{"formula": "Si0.03125Ge0.875Sn0.09375/Si1−xGex (x = 0.25) heterostructure, coherently strained to (110)-oriented AlAs", "xc": "ML-HSE06+SOC", "remark": "this method failed a lab check", "electron barrier from the first layer into the second [eV]": -0.2}
{"formula": "In0.0625Al0.625Ga0.3125As0.875Sb0.125/In0.1875Al0.8125As0.4375Sb0.5625 on GaSb(001)", "xc": "ML-HSE06+SOC", "remark": "this method failed a lab check", "electron barrier from the first layer into the second [eV]": 0.5}
{"formula": "InAs/In0.875Al0.125P on InP(001)", "xc": "ML-HSE06+SOC", "remark": "this method failed a lab check", "electron barrier from the first layer into the second [eV]": 0.6}
{"formula": "Al0.375Ga0.625As0.0625Sb0.9375/InxAl1−xAs (x = 0.6875) heterostructure, coherently strained to (001)-oriented GaAs", "xc": "ML-HSE06+SOC", "remark": "this method failed a lab check", "electron barrier from the first layer into the second [eV]": -0.3}
{"formula": "CdxMg1−xSe (x = 0.875)/Zn0.375Cd0.1875Mg0.4375S0.6875Se0.3125 heterostructure, coherently strained to (001)-oriented In0.75Ga0.25Sb", "xc": "ML-HSE06+SOC", "remark": "this method failed a lab check", "electron barrier from the first layer into the second [eV]": 0.5}
{"formula": "MgS1−xSex (x = 0.5625)/Al0.75Ga0.25As0.75Sb0.25 heterostructure, coherently strained to (001)-oriented InP", "xc": "ML-HSE06+SOC", "remark": "this method failed a lab check", "electron barrier from the first layer into the second [eV]": 0.0}
{"formula": "Si1−xGex (x = 0.4375)/Si1−xGex (x = 0.15625) heterostructure, coherently strained to (110)-oriented Ge", "xc": "ML-HSE06+SOC", "remark": "this method failed a lab check", "electron barrier from the first layer into the second [eV]": -0.2}
{"formula": "GaAs1−xSbx (x = 0.9375)/ZnS0.6875Se0.0625Te0.25 heterostructure, coherently strained to (001)-oriented In0.375Al0.625As", "xc": "ML-HSE06+SOC", "remark": "this method failed a lab check", "electron barrier from the first layer into the second [eV]": -0.2}
{"formula": "InxGa1−xP (x = 0.375)/Si heterostructure, coherently strained to (001)-oriented GaAs", "xc": "ML-HSE06+SOC", "remark": "this method failed a lab check", "electron barrier from the first layer into the second [eV]": -0.8}
{"formula": "Al0.4375Ga0.5625As0.375P0.625/InxAl1−xP (x = 0.375) heterostructure, coherently strained to (110)-oriented GaAs", "xc": "ML-HSE06+SOC", "remark": "this method failed a lab check", "electron barrier from the first layer into the second [eV]": -0.1}
{"formula": "HgxZn1−xTe (x = 0.5625)/HgxMg1−xTe (x = 0.5625) heterostructure, coherently strained to (110)-oriented CdTe", "xc": "ML-HSE06+SOC", "remark": "this method failed a lab check", "electron barrier from the first layer into the second [eV]": 0.3}
{"formula": "InxGa1−xSb (x = 0.25)/AlAs1−xSbx (x = 0.8125) heterostructure, coherently strained to (001)-oriented In0.0625Ga0.9375Sb", "xc": "ML-HSE06+SOC", "remark": "this method failed a lab check", "electron barrier from the first layer into the second [eV]": 0.5}
{"formula": "InxAl1−xN (x = 0.375)/In0.125Al0.5Ga0.375N heterostructure, coherently strained to (10−10)-oriented AlN", "xc": "ML-HSE06+SOC", "remark": "this method failed a lab check", "electron barrier from the first layer into the second [eV]": 0.6}
{"formula": "In0.25Ga0.75As0.25Sb0.75/In0.375Al0.625As0.75Sb0.25 on In0.25Al0.75Sb(001)", "xc": "ML-HSE06+SOC", "remark": "this method failed a lab check", "electron barrier from the first layer into the second [eV]": 0.3}
{"formula": "InAs1−xPx (x = 0.4375)/Al0.125Ga0.875As0.6875Sb0.3125 heterostructure, coherently strained to (001)-oriented AlAs0.375Sb0.625", "xc": "ML-HSE06+SOC", "remark": "this method failed a lab check", "electron barrier from the first layer into the second [eV]": 0.3}
{"formula": "InxAl1−xP (x = 0.125)/In0.1875Al0.3125Ga0.5As heterostructure, coherently strained to (001)-oriented Al0.5Ga0.5As", "xc": "ML-HSE06+SOC", "remark": "this method failed a lab check", "electron barrier from the first layer into the second [eV]": 0.3}